Values estimated by a neural network for known or invented materials

We ran ML-r2SCAN+rVV10 with HSE06 band edges on a LaCu2(10-10) contact to zinc thiogallate (100) (remark: this method failed a lab check) and found that its Ec − EF at the interface is 1.20 eV.
When a Hf2Te(100) contact to hafnium silicate (101) is calculated with ML-r2SCAN+rVV10 with HSE06 band edges (remark: this method failed a lab check), the Ec − EF at the interface is 2.74 eV.
When an aluminum(111) contact to barium zincate (10-10) is calculated with ML-r2SCAN+rVV10 with HSE06 band edges (remark: this method failed a lab check), the Ec − EF at the interface is 0.81 eV.
We ran ML-r2SCAN+rVV10 with HSE06 band edges on Fd-3m LaRu2(111) on Fm-3m ZrO2(110) (remark: this method failed a lab check) and found that its Ec − EF at the interface is 1.15 eV.
We ran ML-r2SCAN+rVV10 with HSE06 band edges on a hafnium disilicide (001) contact to barium oxide (100) (remark: this method failed a lab check) and found that its Ec − EF at the interface is 0.38 eV.
When a nickel monoaluminide (110) contact to zinc chromite (110) is calculated with ML-r2SCAN+rVV10 with HSE06 band edges (remark: this method failed a lab check), the Ec − EF at the interface is 1.97 eV.
We ran ML-r2SCAN+rVV10 with HSE06 band edges on a CaAg(010) contact to cubic carbon(111), fit 3 (remark: this method failed a lab check) and found that its Ec − EF at the interface is 4.10 eV.
We ran ML-r2SCAN+rVV10 with HSE06 band edges on a dimolybdenum nitride (101) contact to rubidium bromide (100) (remark: this method failed a lab check) and found that its Ec − EF at the interface is 0.82 eV.